ML estimates for possibly hypothetical materials (not calculations).

Crystal; Space group; Case; Method; Remark; Result
Ca₃RuN (calcium ruthenium nitride); #12; (100) surface plane; ML-r2SCAN meta-GGA; -; work function 2.8 eV
amorphous Ag₁₆Sb₁₀Te₇₄; -; -; ML-r2SCAN+rVV10; a learned potential made the glass; density 6.4 g/cm³